Surrogate-model predictions

{"formula": "cubic ThO2(111) with a cubic RhSi(100) overlayer", "xc": "ML-estimated r²SCAN+rVV10", "remark": "this method failed a lab check: work of separation", "work of separation [J/m²]": 1.14}
{"formula": "cubic VN(100) with a cubic Sr3SnO(100) overlayer", "xc": "ML-estimated r²SCAN+rVV10", "work of separation [J/m²]": 1.19}
{"formula": "cubic Ir3Ge7(110) with a 3C-Ag(111) overlayer", "xc": "ML-estimated r²SCAN+rVV10", "work of separation [J/m²]": 1.92}
{"formula": "tetragonal Ni3P(100) with an orthorhombic PtGe2(110) overlayer", "xc": "ML-estimated r²SCAN+rVV10", "work of separation [J/m²]": 2.64}